Estimates for ideal, clean interfaces

* W(110) (Im-3m)/CoAl(100) (Pm-3m): ML-estimated r2SCAN+rVV10 work of separation 5.96 J/m²
* Rh2P(100) (Fm-3m)/YNi2(100) (Fd-3m): ML-estimated r2SCAN+rVV10 work of separation 3.94 J/m²
* Mo5Si3(101) (I4/mcm)/FeP2(010) (Pnnm): ML-estimated r2SCAN+rVV10 (remark: this method failed a lab check: work of separation) work of separation 3.6 J/m²
* Ag2O(100) (Pn-3m)/MgSb2O6(100) (P4_2/mnm): ML-estimated r2SCAN+rVV10 work of separation 1.63 J/m²
* TaIrTe4(001) (Pmn2_1)/TaB(111) (Cmcm): ML-estimated r2SCAN+rVV10 work of separation 1.15 J/m²
* MgSe2(110) (Pa-3)/SiC2N4(110) (Pn-3m): ML-estimated r2SCAN+rVV10 work of separation 0.67 J/m²
* Ti2GaC(0001) (P6_3/mmc)/ZrO2(100) (P4_2/nmc): ML-estimated r2SCAN+rVV10 (remark: this method failed a lab check: work of separation) work of separation 2.57 J/m²
* SnO(001) (P4/nmm)/GdScO3(100) (Pnma): ML-estimated r2SCAN+rVV10 work of separation 0.45 J/m²